Estimated by a model fitted to DFT

[ML-predicted r2SCAN+rVV10] film of Pm-3m ErMg(100) on P-3m1 tantalum hemicarbide (01-11): ideal work of separation = 2.85 J/m²
[ML-predicted r2SCAN+rVV10] film of P21212 Pd7Se4(010) on Cmcm FeAl6(100): ideal work of separation = 3.16 J/m²
[ML-predicted r2SCAN+rVV10] film of I41/amd tin(100) on Ibam silicon diselenide (100) (remark: this method failed a lab check: work of separation): ideal work of separation = 0.21 J/m²
[ML-predicted r2SCAN+rVV10] I4/mmm In(101) on P63/mmc ScAl3C3(10-12) (remark: this method failed a lab check: work of separation): ideal work of separation = 1.68 J/m²
[ML-predicted r2SCAN+rVV10] film of Pbam Bi2Al4O9(010) on I4mm BST50(100) [perovskite (110)]: ideal work of separation = 0.47 J/m²
[ML-predicted r2SCAN+rVV10] film of Pm-3n V3Sn(111) on Im-3m tungsten(110): ideal work of separation = 4.79 J/m²
[ML-predicted r2SCAN+rVV10] film of P-6m2 niobium nitride (10-12) on P21/c hafnium oxide (11-1) (remark: this method failed a lab check: work of separation): ideal work of separation = 2.45 J/m²
[ML-predicted r2SCAN+rVV10] Fd-3m LaRh2(111) on P6/mmm TiB2(0001): ideal work of separation = 4.54 J/m²